Estimated by a model fitted to DFT

surrogate r2SCAN+rVV10 predicts that the TaAs (001) [I4₁md]/DyCl₃ (010) [Cmcm] interface (remark: this method failed a lab check: work of separation) has an interface separation energy of 0.88 J/m². surrogate r2SCAN+rVV10 gives the interface between Hf (0001) and LiTaO₃ (112̄0) (remark: this method failed a lab check: a work of adhesion's change between two substrates) a work of interfacial separation per unit area of 2.67 J/m². surrogate r2SCAN+rVV10 predicts that the Sr₄P₂O (101) [I4/mmm]/BaS₃ (100) [P4̄2₁m] interface has an interface separation energy of 0.92 J/m². surrogate r2SCAN+rVV10 predicts that Im-3m W(100) on P4132 Nb3Al2C(100) has an interface separation energy of 5.87 J/m². surrogate r2SCAN+rVV10 predicts that the ZnS (111)A [F4̄3m]/C (111) [Fd3̄m] interface has an interface separation energy of 2 J/m². surrogate r2SCAN+rVV10 gives Cmcm VB(010) on Pm-3m TiIr3(100) an interface separation energy of 6.18 J/m². surrogate r2SCAN+rVV10 gives the TiSb₂ (112) [I4/mcm]/MnPt (101) [P4/mmm] interface an interface separation energy of 2.4 J/m². surrogate r2SCAN+rVV10 gives I41/amd BaCu2O2(112) on Pnnm InS(010) an interface separation energy of 0.98 J/m². surrogate r2SCAN+rVV10 predicts that the CaAg (001) [Cmcm]/YScO₃ (100) [Pnma] interface (remark: this method failed a lab check: work of separation) has an interface separation energy of 1.46 J/m². surrogate r2SCAN+rVV10 predicts that the TbHg (110) [Pm3̄m]/ZrB₂ (101̄1) [P6/mmm] interface has an interface separation energy of 2.59 J/m². surrogate r2SCAN+rVV10 gives the Li (100) [Im3̄m]/Zr (101̄0) [P6₃/mmc] interface an interface separation energy of 1.75 J/m². surrogate r2SCAN+rVV10 predicts that the interface between Ru (0001) and NiSi (111) (remark: this method has passed no lab check, and failed one on pairs that react) has a work of interfacial separation per unit area of 4.68 J/m².